Crystal	Space group	Functional	Lowest of the three principal unscreened plasma energies [eV]
Tc6P2NTe3	P4/mmm	ML-DFT-r2SCAN	1.32
orthorhombic Y₂Tb₆LaLiK₆	Amm2	ML-r2SCAN+rVV10	0.91
Y2Sb6P4O3	R-3m	ML-DFT-r2SCAN	0.47
Pd4Pt3Ag2	C2/m	ML-DFT-r2SCAN	3.60
tetragonal Ni₃Fe₃Sr₂P₅	I4/mmm	ML-DFT-r2SCAN	1.50
monoclinic Al₃InSi₈Ru₁₂	C2/m	ML-DFT-r2SCAN	3.80
tetragonal Rh₃NbZr₄	P4/mmm	ML-DFT-r2SCAN	2.99
trigonal Al₂Zn₂PrBa	P3̄m1	ML-DFT-r2SCAN	2.26
orthorhombic Pd₁₂Zn₅Al₅Zr₂	Immm	ML-DFT-r2SCAN	2.85
tetragonal InRh₈	I4/mmm	ML-DFT-r2SCAN	4.32
tetragonal Ga₄CoTi₅	P4/mmm	ML-DFT-r2SCAN	1.93
tetragonal AuPt₃La₂Ge₄	P4̄m2	ML-DFT-r2SCAN	3.48